Machine-learning estimates, not calculations

Compound	Theory	Remark	Result
Cmcm BaPd(111)/P63/mmc GaS(0001)	ML-estimated r2SCAN+rVV10	this method failed a lab check: work of separation	work of separation (WoS) 0.6 J m⁻²
Fm-3m HoS(100) on P21/m HfTe3(001)	ML-estimated r2SCAN+rVV10	-	work of separation (WoS) 1.1 J m⁻²
Pm-3m TbZn(110)/P6/mmm ScB2(10-11)	ML-estimated r2SCAN+rVV10	-	work of separation (WoS) 2.5 J m⁻²
P-31c Ti3O(0001) on P42/mnm MgH2(101)	ML-estimated r2SCAN+rVV10	this method failed a lab check: work of separation	work of separation (WoS) 2.5 J m⁻²
I-43d Y2C3(100)/Fm-3m Co2FeAl(100)	ML-estimated r2SCAN+rVV10	-	work of separation (WoS) 3.5 J m⁻²
I4/mmm In(110)/I41/amd LuVO4(110)	ML-estimated r2SCAN+rVV10	this method failed a lab check: work of separation	work of separation (WoS) 0.4 J m⁻²
P4/mmm FeNi(001)/P63/mcm Sc5Si3(0001)	ML-estimated r2SCAN+rVV10	-	work of separation (WoS) 3.5 J m⁻²
Im-3m Ta(111)/Fm-3m Co2MnSi(111)	ML-estimated r2SCAN+rVV10	-	work of separation (WoS) 4.9 J m⁻²
Fd-3m HfMo2(100)/C2/m CoGe(100)	ML-estimated r2SCAN+rVV10	-	work of separation (WoS) 4.8 J m⁻²
Pm-3m MgPd(100)/P4/mbm RbAlF4(001)	ML-estimated r2SCAN+rVV10	this method failed a lab check: work of separation	work of separation (WoS) 0.2 J m⁻²
Al3Sc(111) on ZrSi(210) (FeB structure)	ML-estimated r2SCAN+rVV10	this method has passed no lab check, and failed one on pairs that react	interfacial cleavage energy 2.5 J m⁻²
I4/mmm La2BiO2(101)/Pm-3m FeCo(110)	ML-estimated r2SCAN+rVV10	-	work of separation (WoS) 2.1 J m⁻²